ML estimates for known or invented materials (not simulated directly)

formula & functional & remark & Φ_Bn [eV] \\
\hline
1L arsenene/Pb (111) interface & ML-r²SCAN+rVV10 with HSE06 band edges & this method failed a lab check & 0.59 \\
1L PtTe2/As (01-12) interface & ML-r²SCAN+rVV10 with HSE06 band edges & this method failed a lab check & 0.56 \\
1L PdSe2/Sn (100) interface & ML-r²SCAN+rVV10 with HSE06 band edges & this method failed a lab check & 0.69 \\
1L MoSe2/NiSi2 (110) interface & ML-r²SCAN+rVV10 with HSE06 band edges & this method failed a lab check & 0.99 \\